Values estimated by a neural network for known or invented materials (not simulated directly)

ML-r2SCAN+U predicts that the cobalt niobium oxide CoNbO4 in P-42m, no. 111 has a mean electron effective mass of 1.99 electron masses.